Estimates, from a fitted model

# ML-estimated incompressibility [GPa]; ML-estimated Debye temperature θ_D [kelvin]; ML-estimated thermal conductivity [W/(m K)]; ML-estimated formation enthalpy [eV/atom]
MgBrF: 39.6 312 3.77 -2.82
Ta4.75Nb0.25Si3: 222 401 17.5 -0.56
Fe2PdC: 186 346 14.2 0.01
FeSb2Te0.6S3.4: 35.0 225 1.14 -0.34
Ba3Fe2O6: 98 339 2.78 -2.48
Mg0.086Li0.129Fe0.762O: 152 510 4.22 -1.73
GaGe3LiO8: 99 468 3.50 -2.08
InLi2Mn3O8: 142 513 3.40 -2.04
Tb2CS: 114 386 11.2 -1.55
Y7Co6Ge23 [No. 164]: 101 339 14.0 -0.56
Ce6Cd2Ag8Sn9: 66 219 0.99 -0.53
LiNiSbO4: 127 504 4.86 -1.75
Ta0.11W0.89: 298 367 110 -0.07
Hf2ZrGe3: 135 347 11.9 -0.83
La1.8Nd0.2CuSe4: 64 241 0.95 -1.75
TiFe0.3Os0.7H1.94: 184 436 13.7 -0.33
Sr5Ge4: 41.5 242 1.09 -0.64
Zn4Si5: 81 409 9.4 0.01
Bi0.04As1.96N0.89: 38.9 271 4.83 0.17
InGe8O8N: 53 324 1.91 -1.23
Mn2GeC: 154 457 13.9 -0.14
AlGe2: 67 320 31.4 -0.05
K2Cu2RhF9: 45.1 307 1.57 -2.25
Cr0.9La0.1N: 241 696 7.6 -0.81